{"compound": "LiCu2Bi3S6O3", "space_group": "Pm", "method": "ML-HSE06", "enthalpy of formation [eV atom⁻¹]": -0.6}
{"compound": "FrSm20NbTe41", "space_group": "Pmmm, #47", "method": "ML-r2SCAN", "remark": "4f levels left out", "predicted energy band gap [eV]": 0.0}
{"compound": "glassy S-Se-As (35 at.% Se and 14 at.% As, balance S)", "method": "an ML model of a learned potential", "mass per unit volume [g/cc]": 3.1}
{"compound": "BaCoRhZn", "space_group": "R3m, #160", "method": "ML-r2SCAN", "ωp [eV]": 3.0}